Rough figures, taken from calculations and perturbed at random.

We report the approximate HSE binding energy of the complex for neutral pair from neutral constituents (positive = bound) for the Ge-Cl pair (Ge_{Ga}–Cl_{O}) in β-gallia as about 0.2 eV.
In the approximate HSE description of B in place of Ge or Si at the interface of Ge on Si(001) (1.69×10¹⁴ per cm²), the E(impurity at interface) − E(impurity in bulk Ge) is 0.1 eV.
At the approximate HSE06 with spin–orbit coupling level, the VBM of Al0.9375Ga0.0625As relative to In0.6875Ga0.3125P for the interface of Ga0.0625Al0.9375As with Ga0.3125In0.6875P on GaAs(001) is -0.01 eV.
The segregation energy at the most favourable site that approximate r²SCAN assigns to Zn-doped Pd at 900 K is -0.2 eV.
If approximate HSE06 with spin–orbit coupling is used for B substituting for Si in atomic layer 1 of the interface between amorphous Hf0.50Si0.50 and Si (site 2, coordinated by 1 Hf and 3 Si, sample 4), the resulting electron barrier height shift is about 0.1 eV.
According to approximate r²SCAN, the segregation energy from bulk Al0.25Ga0.75N for Sn in place of Al or Ga at the interface of Al0.25Ga0.75N on GaN(0001) (0.95×10¹⁴ per cm²) equals about -0.08 eV.
We report the approximate r²SCAN+rVV10 with HSE06 band edges CBM of PdS2 relative to MoSeTe for 1L-PdS2/1L-MoSeTe as about -0.9 eV.
System: the vacancy-Hf pair (Vac_{Ga}–Hf_{Ga}) in beta-gallia (remark: Hf_Ga–v_Ga can rearrange into a lower defect); functional: approximate PBE0; (0/−2) level relative to the valence band maximum: 2.6 eV.
The value we adopt for the approximate r²SCAN segregation energy from bulk In0.25Ga0.75As of Fe in place of Ga or In at the interface of In0.25Ga0.75As on GaAs(001) (1.56×10¹⁴ per cm²) is 0.02 eV.
The predicted CBM of PtTeSe relative to ZrSSe for PtTeSe on ZrSSe, using approximate r²SCAN+rVV10 with HSE06 band edges, is 0.1 eV.
Entry for Cl on Te's site next to P on Te's site in ZnTe (F-43m): approximate HSE binding energy of the complex for neutral pair from neutral constituents (positive = bound) = about 2.8 eV.
Estimated Schottky barrier to the conduction band for P63/mcm Zr5Al3C(10-10) on Pm-3m Ca3SnO(110) (remark: this method failed a lab check: a barrier's change between two metals on one substrate) (approximate r²SCAN+rVV10 with HSE06 band edges): about -0.05 eV.
Approximate r²SCAN (VASP, relaxed, k points: 4) | interstitial P in the amorphous film of an a-Ti0.62(Si,Ge)0.38/Si0.5Ge0.5 contact (site 1, 4 Ti, 2 Ge and 1 Si neighbors, sample 4) | electron barrier height shift | about -0.12 eV
Q: What is the approximate HSE binding energy of the complex for neutral pair from neutral constituents (positive = bound) for the O-Sb pair (O_{i}–Sb_{Si}) in diamond cubic elemental silicon (Fd-3m, No. 227)? A: -0.09 eV.
